Estimated by a model fitted to DFT

According to estimated HSE, S on O's site next to interstitial O in InGaZnO4 (P2/m) (an ordered alloy) has a binding energy (positive if they attract) (between neutral defects) of 0.43 eV.
At the ML-estimated HSE level, a Nb–Mn defect pair (Nb_{W}–Mn_{i}) in 2H-tungsten diselenide shows a binding energy (positive if they attract) (Nb_W(-1) + Mn_i(+3) → Nb_W–Mn_i(+2)) of 1.34 eV.
According to surrogate HSE, a Cr–N defect pair (Cr_{i}–N_{i}) in wurtzite gallium nitride has a binding energy (positive if they attract) (Cr_i(+1) + N_i(-1) → Cr_i–N_i(0)) of 2.02 eV.
According to ML-HSE, a C–Si defect pair (C_{Hf}–Si_{O}) in monoclinic hafnium oxide has a binding energy (positive if they attract) (C_Hf(-2) + Si_O(-2) → C_Hf–Si_O(-4)) of 2.08 eV.
According to estimated HSE, a Ta–vacancy defect pair (Ta_{Zn}–Va_{Zn}) in wurtzite zinc oxide has a binding energy (positive if they attract) (Fermi level at the conduction band's bottom) of 2.09 eV.
At the ML-estimated HSE level, N on Ge's site next to interstitial Cl in diamond-cubic Ge (Fd-3m) shows a binding energy (positive if they attract) (between neutral defects) of 2.17 eV.
At the estimated HSE level, a Mg–H defect pair (Mg_{C}–H_{i}) in zinc-blende silicon carbide shows a binding energy (positive if they attract) (Mg_C(-2) + H_i(+1) → Mg_C–H_i(-1)) of 2.47 eV.
At the estimated HSE level, an Al dopant on a Sn site paired with a vanadium interstitial defect in alpha-tin monoxide (No. 129) shows a binding energy (positive if they attract) (Al_Sn(-1) + vanadium_i(+3) → Al_Sn–vanadium_i(+2)) of 1.38 eV.
According to estimated HSE, a C–Ti defect pair (C_{B}–Ti_{B}) in h-boron nitride (No. 194) has a binding energy (positive if they attract) (between neutral defects) of 0.87 eV.
According to ML-predicted HSE, a vacancy–Fe defect pair (Va_{B}–Fe_{i}) in cubic boron arsenide has a binding energy (positive if they attract) (v_B(-2) + Fe_i(0) → v_B–Fe_i(-2)) of 2.34 eV.
According to ML-predicted HSE, a Ti–Be defect pair (Ti_{Al}–Be_{i}) in wurtzite aluminum nitride has a binding energy (positive if they attract) (between neutral defects) of 0.89 eV.
At the estimated HSE level, a Cr–Pd defect pair (Cr_{Ge}–Pd_{Si}) in zinc-blende SiGe (No. 216) (chemically ordered alloy) shows a binding energy (positive if they attract) (between neutral defects) of 0.81 eV.
At the ML-estimated HSE level, a Zn–Co defect pair (Zn_{Ge}–Co_{i}) in alpha-quartz germanium dioxide (No. 152) shows a binding energy (positive if they attract) (Fermi level at mid-gap) of 2.93 eV.
At the ML-HSE level, a Mg–Li defect pair (Mg_{Ga}–Li_{i}) in zinc-blende gallium phosphide shows a binding energy (positive if they attract) (Mg_Ga(-1) + Li_i(+1) → Mg_Ga–Li_i(0)) of 0.47 eV.
At the ML-HSE level, a Br–Be defect pair (Br_{O}–Be_{i}) in alpha-quartz silica shows a binding energy (positive if they attract) (Fermi level at mid-gap) of 0.14 eV.
According to ML-HSE, N on O's site next to Zn on Zr's site in monoclinic ZrO2 (P21/c) has a binding energy (positive if they attract) (between neutral defects) of 3.34 eV.